Sr7Ti9PdPb6S3O30 (P1, no. 1); ML-r2SCAN; conduction-band effective mass 1.50 m₀
Mg2Al2C2S (R-3m, no. 166); ML-r2SCAN+rVV10, without spin-orbit coupling, over all directions; conduction-band effective mass 0.41 m₀
La2AgAsS5 (P1, no. 1); ML-r2SCAN; conduction-band effective mass 1.08 m₀
AgCu7Ga8O16 (C2/m); ML-r2SCAN+U; conduction-band effective mass 0.51 m₀
BaPuCl5 (P4/mmm, no. 123); ML-r2SCAN; conduction-band effective mass 14.2 m₀
Ba3Cr4PbO16 (C2/c); ML-r2SCAN; conduction-band effective mass 5.2 m₀
strontium diarsenate (C2/c, no. 15), carriers: electrons; ML-HSE06 with spin-orbit coupling where it matters, over all directions; conduction-band effective mass 0.49 m₀
Rb7TaAs4 (Pmn21, no. 31); ML-r2SCAN+rVV10; conduction-band effective mass 1.72 m₀